Compound, Symmetry, Case, Theory, Remark, Result
TbAu2Si2, I4/mmm, -, ML-DFT (r2SCAN), 4f levels left out, predicted electronic band gap 0.00 eV
Sc7ZnGa9Pt7Rh2, #1, "neutral missing Ga atom, Ga-rich", ML-DFT (r2SCAN), -, E_f 1.89 eV
ZnP2Cl, P21/c, (010) surface, ML-r²SCAN+rVV10, -, IP 5.93 eV
double perovskite La2ZnPtO6, -, Pt on the Zn site, ML-hybrid DFT (HSE06), further charges may be stable, (0/-) CTL above the VBM 2.91 eV
Ca3GeO2F6, P1, -, ML-r²SCAN+rVV10, -, electron band mass 0.63 m_0
amorphous Si67Ta22Ti11 oxynitride with 39% N, -, -, ML-DFT (r2SCAN), a learned potential made the glass, predicted electronic gap counting tail states 2.10 eV
SnCl2 (stannous chloride), #29, (110)-oriented surface, ML-r²SCAN+rVV10, -, IP 6.57 eV
amorphous Al72Ni28 oxide, -, -, ML-r²SCAN with HSE06's shift, a learned potential made the glass; this method failed a lab check, predicted Tauc optical gap 4.59 eV
Ag2MgGeO4, #82, C-for-O substitution, ML-DD-RSH-CAM, further charges may be stable, (0/-) CTL above the VBM 2.75 eV
a-GaSbSeS (atomic ratio Ga:Sb:Se:S = 12:4:52:32), -, -, ML-r²SCAN+D3, a learned potential made the glass, formation energy per atom -0.11 eV atom⁻¹
Zn0.75Mg0.25Se/In0.125Ga0.875As on Ge0.875Sn0.125(110), -, -, ML-HSE06 + SOC, this method failed a lab check, conduction band offset Ec(In0.125Ga0.875As) − Ec(Zn0.75Mg0.25Se) -0.38 eV
Y2PtAuIn, P4/mmm, -, ML-DFT (r2SCAN), -, shear modulus G 31.8 GPa
body-centered cubic vanadium, -, isolated Sc solute atom, ML-DFT (r2SCAN), -, impurity solution energy relative to its pure element 1.41 eV
Ta3V4Sn3C5, R3m, -, ML-DFT (r2SCAN), -, bulk modulus K 166 GPa
a-GeSiTe (atomic ratio Ge:Si:Te = 6:22:72), -, -, ML-DFT (r2SCAN), a learned potential made the glass, εs 14.9
Mg2AgWO6, #198, -, ML-DFT (r2SCAN), -, electron band mass 7.7 m_0
MgRh4Se8, #216, -, ML-DFT (r2SCAN), -, predicted electronic band gap 0.00 eV
amorphous Ge54Sb9Se37, -, -, ML-r²SCAN+rVV10, a learned potential made the glass, formation energy per atom -0.03 eV atom⁻¹
ZrTaCN, P4/nmm, "neutral Zr vacancy, Zr-rich", ML-DFT (r2SCAN), -, E_f 3.46 eV
SrZnGa2IClO12, #13, -, ML-r²SCAN+rVV10, -, E_f -1.30 eV atom⁻¹
Nd2AuP2O, #12, -, ML-DFT (r2SCAN), -, E_f -1.87 eV atom⁻¹
CeGd3O6, C2/c, -, ML-DFT (r2SCAN), -, valence-band hole effective mass 31.7 m_0
FrBaPS4, P1, -, ML-r²SCAN and r²SCAN+rVV10, -, static dielectric constant κ 8.4
FrRb2Au3, #123, -, ML-hybrid DFT (HSE06), -, predicted electronic band gap 0.82 eV
Sr2PtBr2(0001) surface, #166, -, ML-r²SCAN+rVV10, -, IP 6.32 eV
CuZn2(10-14) surface, #164, -, ML-RPBE, -, adsorption energy of atomic nitrogen at the GGA-RPBE level 1.16 eV
Y2ScInO, #123, "neutral missing In atom, In-rich", ML-DFT (r2SCAN), -, E_f 3.41 eV
amorphous Sc55La26Si19 oxide, -, -, ML-r²SCAN with HSE06's shift, a learned potential made the glass; this method failed a lab check, predicted Tauc optical gap 5.63 eV
a-AsSeS (atomic ratio As:Se:S = 28:59:13), -, -, ML-r²SCAN+D3, a learned potential made the glass, formation energy per atom 0.01 eV atom⁻¹
Al2ZrO5, Pbam, (101) surface, ML-DFT (r2SCAN), -, surface formation energy 1.38 J m⁻²
ordered Mg0.8Cd0.2Se, #156, -, ML-r²SCAN+rVV10, -, valence-band hole effective mass 1.42 m_0
Na6Co2Ni3Pt2O17, #2, -, ML-r²SCAN+U, -, predicted electronic band gap 0.60 eV